{"formula": "tetragonal Mg2AuAgY", "sg": "I-4m2, #119", "xc": "ML-r²SCAN", "interband ε2 (0.75 eV)": 45.9}
{"formula": "Ba2Pt4Sn3", "sg": "Cmce", "xc": "ML-r²SCAN", "interband ε2 (0.75 eV)": 48.0}